{"formula": "Ca3UO6 (tricalcium uranate)", "sg": "No. 14", "xc": "ML-r2SCANh", "energy of formation [eV per atom]": -3.42}